A fitted model's guesses for known or invented materials (not simulated directly)

ML-r²SCAN predicts that Al15TiW8O48 (P312, trigonal) has a predicted bandgap of 0.2 eV.